Predictions of a model fitted to DFT (not first-principles results).

Y6BiP2S3 (space group C2/m, No. 12)
functional: ML-r2SCAN meta-GGA
plasma frequency: 3.51 eV

Zr6MgZn2 (space group P-62m, No. 189)
functional: ML-r2SCAN meta-GGA
plasma frequency: 2.97 eV

YIr2 (space group P42/mnm)
functional: ML-r2SCAN meta-GGA
plasma frequency: 2.68 eV

Ca3Rh9Al3Si2 (space group P-62m, No. 189)
functional: ML-r2SCAN meta-GGA
plasma frequency: 3.48 eV

NbIr6Ga5 (space group Immm)
functional: ML-r2SCAN meta-GGA
plasma frequency: 4.12 eV

Y6AgZn5 (space group Cmmm, No. 65)
functional: ML-r2SCAN meta-GGA
plasma frequency: 3.39 eV

Ru4NiGa5 (space group P4/mmm, No. 123)
functional: ML-r2SCAN meta-GGA
plasma frequency: 5.75 eV

BaIr2GaB (space group I4mm)
functional: ML-r2SCAN meta-GGA
plasma frequency: 2.12 eV

LaMgGa2Al2 (space group P-3m1, No. 164)
functional: ML-r2SCAN meta-GGA
plasma frequency: 5.01 eV

LaYZr3Ni4Sn2Ru (space group C2/m)
functional: ML-r2SCAN meta-GGA
plasma frequency: 2.22 eV

Ti3Sb2Co (space group P4/mmm, No. 123)
functional: ML-r2SCAN meta-GGA
plasma frequency: 2.74 eV

HfTi2Fe9 (space group R-3m, No. 166)
functional: ML-r2SCAN meta-GGA
plasma frequency: 3.17 eV